Surrogate-model predictions

| Formula | Functional | Remark | Work of separation [J/m²] |
|---|---|---|---|
| orthorhombic Pd$_7$Se$_4$(110) grown on hexagonal K$_3$Sb(0001) | ML-predicted r2SCAN+rVV10 | this method failed a lab check: work of separation | 1.07 |
| cubic ThGe(100) grown on cubic Na(100) | ML-predicted r2SCAN+rVV10 | - | 0.81 |
| cubic Pb(100) grown on orthorhombic V$_6$Si$_5$(010) | ML-predicted r2SCAN+rVV10 | - | 1.81 |
| tetragonal MnAl(001) grown on hexagonal Co(0001) | ML-predicted r2SCAN+rVV10 | - | 4.41 |
| rhombohedral SbI$_3$(01$\bar{1}$2) grown on rhombohedral Al$_2$O$_3$(01$\bar{1}$2) | ML-predicted r2SCAN+rVV10 | - | 0.39 |
| cubic Pb(111) grown on tetragonal BaZrN$_2$(001) | ML-predicted r2SCAN+rVV10 | this method failed a lab check: work of separation | 0.73 |
| cubic Cu(110) grown on tetragonal Hf$_3$Ge$_2$(100) | ML-predicted r2SCAN+rVV10 | - | 3.72 |
| P63/mmc TaS2(0001) on P63/mmc Zr3Al3C5(0001) | ML-predicted r2SCAN+rVV10 | - | 2.97 |
| hexagonal AuSn(10$\bar{1}$0) grown on cubic Ni(111) | ML-predicted r2SCAN+rVV10 | - | 2.47 |
| hexagonal YbSi$_2$(11$\bar{2}$0) grown on cubic ErMg(100) | ML-predicted r2SCAN+rVV10 | - | 2.45 |
| Pnma CoB(001) on R-3m RbLuS2(0001) | ML-predicted r2SCAN+rVV10 | this method failed a lab check: work of separation | 0.48 |
| Pbcn FeAl3Si2(110) on Cmce Ga(111) | ML-predicted r2SCAN+rVV10 | - | 1.93 |
| R-3m Ti8C5(01-12) on P6222 NbGe2(0001) | ML-predicted r2SCAN+rVV10 | - | 3.09 |
| cubic Ta(110) grown on cubic MgAu(100) | ML-predicted r2SCAN+rVV10 | - | 3.31 |
| TaN(10$\bar{1}$0) [P$\bar{6}$2m] grown on orthorhombic RuP$_2$(010) | ML-predicted r2SCAN+rVV10 | this method failed a lab check: work of separation | 3.9 |
| orthorhombic CaTi$_2$O$_4$(010) grown on orthorhombic Cs$_2$P$_3$(001) | ML-predicted r2SCAN+rVV10 | this method failed a lab check: work of separation | 0.34 |